According to ML-r²SCAN+rVV10, LiSiNbO5 (space group P-1) has a B_0 of 96 GPa.